* Co9Sr3B8O24 (R3m), (10-14) face: an ML model of the study of adsorption in HSE06+D4 (starting from r2SCAN's structures) adsorption energy of OH by HSE06+D4 0.30 eV
* CuLa9Si2C3 (I4mm), (100) face: ML-r2SCAN adsorption energy of F by r2SCAN -3.24 eV
* Tc2ZrC2 (Immm), (011) face: an ML model of the study of adsorption in HSE06 (starting from r2SCAN's structures) adsorption energy of O by HSE06 -1.37 eV
* PtCa2Ra (Cmcm), (010) face: ML-r2SCAN adsorption energy of H by r2SCAN -0.64 eV
* AlNiCoMn (P42/mmc), (100) face: ML-RPBE adsorption energy of O by RPBE -0.70 eV
* CoRu (P-6m2), (0001) face: ML-RPBE adsorption energy of OH by RPBE -0.27 eV
* SrCa7Zn24Te32 (P-1), (11-1) surface: an ML model of the study of adsorption in HSE06+D4 (starting from r2SCAN's structures) adsorption energy of H by HSE06+D4 0.87 eV
* OsNi30Si9 (C2/m), (20-1) face: ML-BEEF-vdW, on RPBE's structures adsorption energy of O by BEEF-vdW -0.04 eV
* CrV3C2 (P312), (0001) surface: ML-RPBE adsorption energy of H by RPBE -0.99 eV
* Zr5ZnSn3 (P63/mcm), (0001) surface: an ML model of the study of adsorption in HSE06 (starting from r2SCAN+rVV10's structures) adsorption energy of CO by HSE06 -3.02 eV
* Ru2CsP2 (I4/mmm), (110) face: an ML model of the study of adsorption in HSE06 (starting from r2SCAN's structures) adsorption energy of H by HSE06 -0.64 eV
* Sn2Al7Ga8SiAs14 (Cm), (001) face: ML-r2SCAN adsorption energy of F by r2SCAN -1.33 eV
* SnZnCu6 (P-1), (014) face: an ML model of the study of adsorption in HSE06 (starting from r2SCAN's structures) adsorption energy of H by HSE06 -0.30 eV
* Ca2Co6P3 (P-62m), (10-10) surface: ML-RPBE adsorption energy of H by RPBE -0.70 eV
* Ru8FeAl15Mn14Hf (R3m), (01-15) face: an ML model of the study of adsorption in HSE06+D4 (starting from r2SCAN's structures) adsorption energy of H by HSE06+D4 -0.92 eV
* NiLi2O2 (Immm), (011) face: an ML model of the study of adsorption in HSE06 (starting from r2SCAN's structures) adsorption energy of N by HSE06 2.64 eV